Estimated by a model fitted to DFT

crystal, space group, system, theory, remark, result
β-gallium oxide, -, "Ag_{i} diffusion, charge state +2", estimated HSE, -, migration barrier 0.34 eV
sphalerite ZnTe, -, B on Zn's site next to N on Te's site, surrogate HSE, -, "binding energy of the complex (B_{Zn}′ + N_{Te}′ → (B_{Zn}–N_{Te})′′, positive if bound) 0.15 eV"
sinoite (disilicon dinitride oxide), -, La_{Si}-Zn_{Si}, ML-HSE, -, "binding energy of the complex (La_{Si}^{×} + Zn_{Si}^{×} → (La_{Si}–Zn_{Si})^{×}, positive if bound) 1.36 eV"
alpha-quartz germanium dioxide, -, Cl_{O}-V_{Ge}, ML-estimated HSE, -, "binding energy of the complex (Cl_{O}^{•} + V_{Ge}^{×} → (Cl_{O}–V_{Ge})^{•}, positive if bound) 2.96 eV"
α-alumina, "R-3c, no. 167", C_{Al}-Li_{Al}, ML-estimated HSE, -, "binding energy of the complex (C_{Al}^{•} + Li_{Al}^{•} → (C_{Al}–Li_{Al})^{••}, positive if bound) 1.34 eV"
monoclinic hafnium oxide, -, Na_{Hf}-N_{i}, ML-predicted HSE, -, "binding energy of the complex (Na_{Hf}′′′ + N_{i}′ → (Na_{Hf}–N_{i})′′′′, positive if bound) -0.28 eV"
zirconium silicate (ZrSiO4), "I41/amd, no. 141", Sn_{Si}-V_{Zr}, estimated HSE, -, "binding energy of the complex (Sn_{Si}^{×} + V_{Zr}^{•} → (Sn_{Si}–V_{Zr})^{•}, positive if bound) 1.11 eV"
zinc-blende ZnS, F-43m, Ta on Zn's site next to interstitial F, ML-estimated HSE, -, "binding energy of the complex (neutral pair from neutral constituents, positive if bound) 3.13 eV"
baddeleyite (zirconia), -, Li_{Zr}-Mg_{Zr}, estimated HSE, -, "binding energy of the complex (Li_{Zr}′ + Mg_{Zr}^{×} → (Li_{Zr}–Mg_{Zr})′, positive if bound) 1.16 eV"
diamond cubic Si, Fd-3m, "Pd on Si's site next to interstitial vanadium (V, which isn't a vacancy)", ML-estimated HSE, -, "binding energy of the complex (Pd_{Si}′ + vanadium_{i}^{×} → (Pd_{Si}–vanadium_{i})′, positive if bound) 1.51 eV"
rutile titanium dioxide, -, Ag_{Ti}-Lu_{Ti}, ML-predicted HSE, -, "binding energy of the complex (E_F at midgap, positive if bound) -0.16 eV"
indium phosphide (InP), -, "Nb_{i} diffusion, charge state +2", estimated r²SCAN, -, migration barrier 1.47 eV
wurtzite AlN, P63mc, P on Al's site next to a vacancy of Al, estimated HSE, -, "binding energy of the complex (E_F at midgap, positive if bound) 3.42 eV"
bixbyite yttrium oxide, -, "Cl_{i} diffusion, charge state -1", ML-estimated r²SCAN, -, migration barrier 1.58 eV
rutile tin dioxide, -, Mn_{Sn}-Nb_{Sn}, ML-predicted HSE, shallow levels aren't counted, transition level ε(+/0) measured from the VBM 1.85 eV
3C-silicon carbide, -, Ta_{Si}-V_{C}, ML-predicted HSE, shallow levels aren't counted, transition level ε(+/0) measured from the VBM 1.75 eV